Formula & Method & Remark & Result \\
\hline
amorphous aluminum yttrium silicon oxide (Al₀.₇₅Y₀.₁₅Si₀.₁O₁.₅₅) & ML-r²SCAN & a learned potential made the glass & predicted gap with tail states 4.30 eV \\
amorphous SiTiSrON (26.2 at.% Si, 6.3 at.% Ti, 4.4 at.% Sr, 50.5 at.% O and 12.6 at.% N) & ML-r²SCAN & a learned potential made the glass & predicted gap with tail states 2.35 eV \\
amorphous Si73Sr27 oxynitride with 22% N & ML-HSE & a learned potential made the glass & predicted gap with tail states 4.42 eV \\
amorphous SiYAlON (26.7 at.% Si, 7.9 at.% Y, 4.7 at.% Al, 37.7 at.% O and 23.1 at.% N) & ML-HSE & a learned potential made the glass & predicted gap with tail states 4.50 eV \\
amorphous SiMgON (30.2 at.% Si, 10.6 at.% Mg, 35.5 at.% O and 23.7 at.% N) & ML-HSE & a learned potential made the glass & predicted gap with tail states 4.30 eV \\
amorphous S-Ge-Sb (16 at.% Ge and 14 at.% Sb, balance S) & ML-HSE & a learned potential made the glass & predicted gap without tail states 2.73 eV \\
amorphous SiMgON (24.4 at.% Si, 15.6 at.% Mg, 51.7 at.% O and 8.4 at.% N) & ML-HSE & a learned potential made the glass & predicted gap with tail states 4.59 eV \\
amorphous Si84Al16 oxide & ML-HSE & a learned potential made the glass & predicted gap with tail states 6.16 eV \\
amorphous As-Se-Sb-S (30 at.% Se, 10 at.% Sb and 7 at.% S, balance As) & ML-HSE & a learned potential made the glass & predicted gap without tail states 1.86 eV \\
amorphous S-Si-Ge (17 at.% Si and 12 at.% Ge, balance S) & ML-r²SCAN+D3 & a learned potential made the glass & predicted gap without tail states 2.63 eV \\
amorphous Ge-S-Sb (39 at.% S and 9 at.% Sb, balance Ge) & ML-r²SCAN+D3 & a learned potential made the glass & predicted gap without tail states 1.32 eV \\
amorphous aluminum yttrium tellurium oxide (Al₀.₄₆Y₀.₂₉Te₀.₂₅O₁.₆₂₅) & ML-HSE & a learned potential made the glass & predicted gap with tail states 4.37 eV \\
amorphous Si-Ti-La-O (cation ratio Si:Ti:La = 87:8:5) & ML-r²SCAN & a learned potential made the glass & predicted gap with tail states 3.84 eV \\
amorphous SiTaON (30.3 at.% Si, 4.1 at.% Ta, 55.1 at.% O and 10.5 at.% N) & ML-HSE & a learned potential made the glass & predicted gap with tail states 3.81 eV \\
amorphous LaSiON (20.3 at.% La, 20.3 at.% Si, 35.6 at.% O and 23.7 at.% N) & ML-HSE & a learned potential made the glass & predicted gap with tail states 3.97 eV \\
amorphous AlSiSrON (18.4 at.% Al, 13.9 at.% Si, 8.6 at.% Sr, 49.7 at.% O and 9.5 at.% N) & ML-r²SCAN & a learned potential made the glass & predicted gap with tail states 3.44 eV \\
amorphous Si-As-Ge (29 at.% As and 6 at.% Ge, balance Si) & ML-r²SCAN+D3 & a learned potential made the glass & predicted gap without tail states 1.69 eV \\
amorphous Mg90Pt10 oxynitride with 27% N & ML-r²SCAN & a learned potential made the glass & predicted gap with tail states 2.21 eV \\
amorphous lanthanum aluminum silicon oxide (La₀.₆₅Al₀.₁₉Si₀.₁₆O₁.₅₈) & ML-r²SCAN & a learned potential made the glass & predicted gap with tail states 4.18 eV \\
amorphous Se-Ge-As (21 at.% Ge and 16 at.% As, balance Se) & ML-HSE & a learned potential made the glass & predicted gap without tail states 2.30 eV \\
amorphous Si-Al-La-O (cation ratio Si:Al:La = 77:16:7) & ML-HSE & a learned potential made the glass & predicted gap with tail states 5.82 eV \\
amorphous O-Si-Ga (34 at.% Si and 17 at.% Ga, balance O) & ML-r²SCAN+D3 & a learned potential made the glass & predicted gap without tail states 3.48 eV \\
amorphous aluminum lanthanum silicon tantalum oxide (Al₀.₄₈La₀.₃Si₀.₁₇Ta₀.₀₅O₁.₆₃₅) & ML-r²SCAN & a learned potential made the glass & predicted gap with tail states 4.28 eV \\
amorphous aluminum magnesium silicon titanium oxide (Al₀.₃₁Mg₀.₃₁Si₀.₂₇Ti₀.₁₁O₁.₅₃₅) & ML-r²SCAN & a learned potential made the glass & predicted gap with tail states 3.36 eV \\